ML-r²SCAN+rVV10 gives a film of CoAl(110) on ZnO(11−20) (wurtzite structure) (remark: this method failed a lab check) a work of adhesion (capped at twice the metal surface energy) of 1.78 J m-2. ML-r²SCAN+rVV10 gives a film of Sn(100) on LiYF4(112) (scheelite structure) (remark: this method failed a lab check) a work of adhesion (capped at twice the metal surface energy) of 0.286 J m-2. ML-r²SCAN+rVV10 predicts that Ag(001) on Sr-ended SrMoO3(001) (cubic perovskite structure) (remark: this method failed a lab check) has a work of adhesion (capped at twice the metal surface energy) of 1.06 J m-2. ML-r²SCAN+rVV10 predicts that a film of CuZn(110) on MgF2(100) (rutile structure) (remark: this method failed a lab check) has a work of adhesion (capped at twice the metal surface energy) of 0.293 J m-2. ML-r²SCAN+rVV10 gives a film of TiN(001) on Ta3N5(011) (pseudobrookite structure) (remark: this method failed a lab check) a work of adhesion (capped at twice the metal surface energy) of 1.35 J m-2. ML-r²SCAN+rVV10 gives Ir(001) on PbF2(110) (fluorite structure) (remark: this method failed a lab check) a work of adhesion (capped at twice the metal surface energy) of 0.90 J m-2. ML-r²SCAN+rVV10 predicts that a film of Cr(110) on KCl(001) (rock salt structure) (remark: this method failed a lab check) has a work of adhesion (capped at twice the metal surface energy) of 0.464 J m-2. ML-r²SCAN+rVV10 predicts that a film of CuAu(101) on BN(110) (zinc blende structure) (remark: this method failed a lab check) has a work of adhesion (capped at twice the metal surface energy) of 0.90 J m-2. ML-r²SCAN+rVV10 predicts that a film of Ni(001) on Mo2C(110) (ζ-Fe2N structure) (remark: this method failed a lab check) has a work of adhesion (capped at twice the metal surface energy) of 4.33 J m-2. ML-r²SCAN+rVV10 predicts that a film of NiAl(110) on GeO2(0001) (quartz structure) (remark: this method failed a lab check) has a work of adhesion (capped at twice the metal surface energy) of 0.363 J m-2. ML-r²SCAN+rVV10 predicts that Sn(100) on Sr-ended SrMoO3(001) (cubic perovskite structure) (remark: this method failed a lab check) has a work of adhesion (capped at twice the metal surface energy) of 0.90 J m-2. ML-r²SCAN+rVV10 gives a film of Ga(010) on HfO2(111) (baddeleyite structure) (remark: this method failed a lab check) a work of adhesion (capped at twice the metal surface energy) of 0.81 J m-2. ML-r²SCAN+rVV10 gives Ce(001) on Si-ended Mo3Si(110) (A15 structure) (remark: this method failed a lab check) a work of adhesion (capped at twice the metal surface energy) of 2.89 J m-2. ML-r²SCAN+rVV10 gives Ca(111) on Mo-ended Mo2B(001) (CuAl2 structure) (remark: this method failed a lab check) a work of adhesion (capped at twice the metal surface energy) of 1.14 J m-2. ML-r²SCAN+rVV10 predicts that a film of La(001) on Zr-terminated CaZrO3(010) (orthorhombic perovskite structure) (remark: this method failed a lab check) has a work of adhesion (capped at twice the metal surface energy) of 1.69 J m-2. ML-r²SCAN+rVV10 predicts that a film of CuPd(110) on SnO2(100) (rutile structure) (remark: this method failed a lab check) has a work of adhesion (capped at twice the metal surface energy) of 1.37 J m-2. ML-r²SCAN+rVV10 predicts that a film of CoAl(110) on MoB(110) (α-MoB structure) (remark: this method failed a lab check) has a work of adhesion (capped at twice the metal surface energy) of 3.85 J m-2. ML-r²SCAN+rVV10 gives CuZn(110) on TiAl-ended Ti3AlC(001) (antiperovskite structure) (remark: this method failed a lab check) a work of adhesion (capped at twice the metal surface energy) of 2.76 J m-2. ML-r²SCAN+rVV10 predicts that a film of Pd(111) on TiN(001) (rock salt structure) (remark: this method failed a lab check) has a work of adhesion (capped at twice the metal surface energy) of 2.91 J m-2. ML-r²SCAN+rVV10 predicts that a film of Re(0001) on B-terminated ScB2(0001) (aluminium diboride structure) (remark: this method failed a lab check) has a work of adhesion (capped at twice the metal surface energy) of 5.9 J m-2. ML-r²SCAN+rVV10 predicts that RuAl(110) on SrO-ended SrTiO3(001) (cubic perovskite structure) (remark: this method failed a lab check) has a work of adhesion (capped at twice the metal surface energy) of 0.96 J m-2. ML-r²SCAN+rVV10 gives a film of Cr(110) on B-terminated MoB2(0001) (rhombohedral MoB2 structure) (remark: this method failed a lab check) a work of adhesion (capped at twice the metal surface energy) of 4.57 J m-2. ML-r²SCAN+rVV10 predicts that a film of Ta(110) on SiC(10−10) (4H structure) (remark: this method failed a lab check) has a work of adhesion (capped at twice the metal surface energy) of 4.33 J m-2. ML-r²SCAN+rVV10 predicts that a film of Re(0001) on Sc-terminated ScB2(0001) (aluminium diboride structure) (remark: this method failed a lab check) has a work of adhesion (capped at twice the metal surface energy) of 3.96 J m-2.